ML-r2SCAN+rVV10 gives Sr2YGeAsO8 [P21/m] a mean lattice thermal conductivity with one isotope of each element at 300 K by the Boltzmann equation in r2SCAN of 2.82 W/(m K).
ML-r2SCAN gives tetragonal Nb₂CaSiO₈ [I4̄m2] (temperature: 300) a mean lattice thermal conductivity with one isotope of each element at 300 K by the Boltzmann equation in r2SCAN of 7.4 W/(m K).